{"compound": "Al3Sc(111) on MoO2(−101) (tugarinovite structure)", "method": "ML-r2SCAN+rVV10", "remark": "this method failed a lab check", "work of separation [J/m²]": 2.26}
{"compound": "Cu (111) coating on GaPO4 (01−12) (berlinite structure)", "method": "ML-r2SCAN+rVV10", "remark": "this method failed a lab check", "work of separation [J/m²]": 0.87}
{"compound": "Bi (0001) coating on LiTaO3 (10−10) (lithium niobate structure)", "method": "ML-r2SCAN+rVV10", "remark": "this method failed a lab check", "work of separation [J/m²]": 0.30}
{"compound": "Ba (110) coating on TiSi2 (111) (C54 structure)", "method": "ML-r2SCAN+rVV10", "remark": "this method failed a lab check", "work of separation [J/m²]": 1.76}
{"compound": "CuPd(110) on SiO2(111) (α-cristobalite structure)", "method": "ML-r2SCAN+rVV10", "remark": "this method failed a lab check", "work of separation [J/m²]": 0.76}
{"compound": "Ru(0001) on YTaO4(010) (M′-fergusonite structure)", "method": "ML-r2SCAN+rVV10", "remark": "this method failed a lab check", "work of separation [J/m²]": 1.00}
{"compound": "V(110) on Y-ended YB2(11−21) (aluminium diboride structure)", "method": "ML-r2SCAN+rVV10", "remark": "this method failed a lab check", "work of separation [J/m²]": 3.20}
{"compound": "Ir(111) on Sr-ended SrHfO3(010) (orthorhombic perovskite structure)", "method": "ML-r2SCAN+rVV10", "remark": "this method failed a lab check", "work of separation [J/m²]": 1.01}
{"compound": "Sn (100) coating on Mo2C (110) (ζ-Fe2N structure)", "method": "ML-r2SCAN+rVV10", "remark": "this method failed a lab check", "work of separation [J/m²]": 2.80}
{"compound": "Pt (001) coating on KBr (001) (rock salt structure)", "method": "ML-r2SCAN+rVV10", "remark": "this method failed a lab check", "work of separation [J/m²]": 0.63}
{"compound": "W (110) coating on ReO3 (110) (rhenium trioxide structure)", "method": "ML-r2SCAN+rVV10", "remark": "this method failed a lab check", "work of separation [J/m²]": 2.78}
{"compound": "Y (0001) coating on BaO-terminated BaSnO3 (001) (cubic perovskite structure)", "method": "ML-r2SCAN+rVV10", "remark": "this method failed a lab check", "work of separation [J/m²]": 1.53}